Estimated by a model fitted to DFT

estimated r²SCAN+rVV10 run on Fm-3m PbS(100) on P63/mmc Na3P(0001) finished: separation work = 0.69 J/m²
estimated r²SCAN+rVV10 run on film of Pt3Sn(111) on B-terminated aluminium diboride-structured MgB2(10−14) (remark: this method has passed no lab check, and failed one on pairs that react) finished: ideal work of separation (W_sep) = 2.98 J/m²
estimated r²SCAN+rVV10 run on Pnma NiSi(111) on Fm-3m Li2Se(110) (remark: this method failed a lab check: work of separation) finished: separation work = 1.29 J/m²
estimated r²SCAN+rVV10 run on Pnma PdGe(011) on I4/mmm Gd2BiO2(001) finished: separation work = 2.25 J/m²